cubic sodium chloride (100) on titanium dioxide (110) (P4$_2$/mnm), lattice match 3
functional: ML-r²SCAN+rVV10 with HSE06 band edges
band offset VBM(NaCl) − VBM(TiO$_2$): -0.01 eV

RhTe2 on ZnO(000-1)
functional: ML-r²SCAN with HSE06 band edges
remark: this method failed a lab check
electron barrier height: 1.72 eV

CuGaTeSe (Cc), W on Cu's site
functional: ML-r²SCAN+rVV10 with HSE06 band edges
remark: further charges may be stable
(+/0) CTL above the VBM: 0.80 eV

rhombohedral Ca$_3$N$_8$NaZr$_4$ (R$\bar{3}$m)
functional: ML-GGA-PBEsol
resistivity ρ at 300 K: 67 micro-ohm cm

AgInTeSe (I212121)
functional: ML-HSE06+D3
estimated electronic band gap: 1.00 eV

amorphous 64B$_2$O$_3$–27Ga$_2$O$_3$–9La$_2$O$_3$ (mol%)
functional: ML-r²SCAN with HSE06's shift
remark: a learned potential made the glass; this method failed a lab check
estimated Tauc optical gap: 6.12 eV

La3Si6N11 (P4bm)
functional: ML-r²SCAN
estimated electronic band gap: 3.46 eV

amorphous 81In$_2$O$_3$-13Ga$_2$O$_3$-6Bi$_2$O$_3$ (mol%)
functional: ML-r²SCAN
remark: a learned potential made the glass
low-frequency dielectric constant: 16.5